compound, symmetry, theory, K0 [GPa]
BaCu₂SiTe₃S₈, Cm, ML-r2SCAN+rVV10, 28.2
hafnium zirconium nitride (Hf₂ZrN₂), P3̄c1, ML-r2SCAN, 216
Na3VO4·3H2O, R3, ML-r2SCAN, 40.4
Y10GaNi3As2, C2/m, ML-r2SCAN, 64
Hf₄TiCu₃Pd₂Rh, R3m, ML-r2SCAN, 155
strontium scandium iridium oxide (SrScIrO₆), P312, ML-r2SCAN+U, 92
intermetallic Ta₃Ru₂, R3̄m, ML-r2SCAN, 253
Sr4SiTeSe, Cc, ML-r2SCAN+rVV10, 34.6